Calculated results with some random noise added

Within approximate HSE06, the N(O)–Si(Zn) center in wurtzite zinc oxide [P6₃mc, No. 186] is found to have an E_b (isolated defects minus complex) for neutral pair from neutral constituents of 2.75 eV.

Si on Hf's site next to interstitial F in monoclinic HfO2 [P21/c] was studied in approximate HSE06 (remark: Si_Hf–F_i can rearrange into a lower defect; F_i can rearrange into a lower defect), where its E_b (isolated defects minus complex) for Si(Hf)⁰ + Fᵢ⁻ → (Si(Hf)-Fᵢ)⁻ equals 0.96 eV.

Within approximate HSE06, Ge on Zr's site next to La on Zr's site in monoclinic ZrO2 [P21/c] (remark: the host may rearrange around Ge_Zr–La_Zr(+1)) is found to have a (2+/+) double donor level above the valence band of 0.26 eV.

Ga on Sn's site next to a vacancy of O in rutile SnO2 [P42/mnm] was studied in approximate HSE06, where its E_b (isolated defects minus complex) for Ga(Sn)⁰ + V(O)²⁺ → (Ga(Sn)-V(O))²⁺ equals 1.05 eV.

Within approximate HSE06, N(C) in diamond (carbon) is found to have a (0/-) acceptor level above the valence band of 4.21 eV.

Al on Mg's site next to B on Mg's site in MgO [Fm-3m] was studied in approximate HSE06 (remark: Al_Mg–B_Mg can rearrange into a lower defect), where its E_b (isolated defects minus complex) for neutral pair from neutral constituents equals 1.3 eV.

Within approximate HSE06, F on O's site next to F on O's site in alpha-quartz GeO2 [P3121] is found to have an E_b (isolated defects minus complex) for neutral pair from neutral constituents of 2.58 eV.

Within approximate HSE06, the V(As)–Hᵢ center in zinc blende aluminum arsenide is found to have a (0/-) acceptor level below the conduction band of 0.38 eV.

Within approximate HSE06, the Sr(Hf)–Ti(Hf) center in HZO [Pc, No. 7] (an ordered alloy) (remark: the host may rearrange around Sr_Hf–Ti_Hf(+1); a lower state of Sr_Hf–Ti_Hf(+1) may be missing; the host may rearrange around Sr_Hf(+1)) is found to have an E_b (isolated defects minus complex) for Sr(Hf)⁺ + Ti(Hf)⁰ → (Sr(Hf)-Ti(Hf))⁺ of 0.87 eV.

Migration of the zinc interstitial in bulk 2H-molybdenum disulfide (charge state +2) was studied in approximate HSE06, where its 2D migration barrier in the (0 0 1) plane equals 0.27 eV.

The B(Al)–Si(Al) center in 2H-aluminum nitride was studied in approximate HSE06, where its (0/-) acceptor level above the valence band equals 5.7 eV.

Within approximate HSE06, the V(Se)–V(W) center in 2H-tungsten diselenide [P6₃/mmc, No. 194] (remark: a lower state of v_Se–v_W(-1) may be missing) is found to have an E_b (isolated defects minus complex) for Fermi energy at mid-gap of 2.39 eV.

The B(Si)–Fᵢ center in 4H-silicon carbide [P6₃mc, No. 186] was studied in approximate HSE06 (remark: B_Si–F_i can rearrange into a lower defect), where its E_b (isolated defects minus complex) for B(Si)⁻ + Fᵢ⁻ → (B(Si)-Fᵢ)²⁻ equals -0.1 eV.

Within approximate HSE06, the S(O)–Oᵢ center in alpha-quartz silica is found to have a (+/0) donor level above the valence band of 1.93 eV.

Within approximate HSE06, Si on Hf's site next to Ti on Hf's site in HfSiO4 [I41/amd] is found to have a (2-/3-) triple acceptor level above the valence band of 5.84 eV.

Within approximate HSE06, the Hf(Al)–N(O) center in theta-alumina (remark: the host may rearrange around Hf_Al–N_O(+3)) is found to have an E_b (isolated defects minus complex) for Fermi energy at the valence band edge of -1.77 eV.